Surrogate-model predictions

| crystal | functional | remark | result |
|---|---|---|---|
| Li(100)/GaBO3(10-14) stack | surrogate r2SCAN+rVV10 | this method failed a lab check: work of separation | ideal work of separation (W_sep) 1.33 J m⁻² |
| Ni(111) on MgCO3(10−14) (calcite structure) | surrogate r2SCAN+rVV10 | this method failed a lab check: a work of adhesion's change between two substrates | separation work 0.66 J m⁻² |
| P6/mmm MgB2(10-10) on I4/mcm KInTe2(110) | surrogate r2SCAN+rVV10 | this method failed a lab check: work of separation | ideal work of separation (W_sep) 1.36 J m⁻² |
| TmIn3(100)/Co2FeSi(100) stack | surrogate r2SCAN+rVV10 | - | ideal work of separation (W_sep) 3.25 J m⁻² |
| SrTiN2(001)/ZrGeTe4(010) stack | surrogate r2SCAN+rVV10 | - | ideal work of separation (W_sep) 0.46 J m⁻² |
| Pd3S(001)/PtSi(011) stack | surrogate r2SCAN+rVV10 | - | ideal work of separation (W_sep) 2.82 J m⁻² |
| rhombohedral LaAlO3(10-14)/NaMgF3(001) stack | surrogate r2SCAN+rVV10 | - | ideal work of separation (W_sep) 2.38 J m⁻² |
| Sn(100)/CrB4(100) stack | surrogate r2SCAN+rVV10 | - | ideal work of separation (W_sep) 3.05 J m⁻² |
| TaO2(110)/NdGa2(10-11) stack | surrogate r2SCAN+rVV10 | - | ideal work of separation (W_sep) 1.78 J m⁻² |
| Ir(100)/BaSrTi2O6(100) [perovskite (110)] stack | surrogate r2SCAN+rVV10 | this method failed a lab check: work of separation | ideal work of separation (W_sep) 1.7 J m⁻² |
| Ca(001)/Li3PO4(010) | surrogate r2SCAN+rVV10 | this method failed a lab check: a work of adhesion's change between two substrates | separation work 0.56 J m⁻² |
| V(110)/SrBi2Ta2O9(100) stack | surrogate r2SCAN+rVV10 | this method failed a lab check: work of separation | ideal work of separation (W_sep) 4.55 J m⁻² |
| Co2MnSi(110)/Sn(101) stack | surrogate r2SCAN+rVV10 | - | ideal work of separation (W_sep) 2.38 J m⁻² |
| P63mc CdS(0001)B on Cmc21 Ag5SbS4(110) | surrogate r2SCAN+rVV10 | - | ideal work of separation (W_sep) 0.65 J m⁻² |
| Nb(111)/Ti3InN(111) stack | surrogate r2SCAN+rVV10 | - | ideal work of separation (W_sep) 3.58 J m⁻² |
| Ti3SiC2(0001)/Ni3Sn4(20-1) stack | surrogate r2SCAN+rVV10 | - | ideal work of separation (W_sep) 3.63 J m⁻² |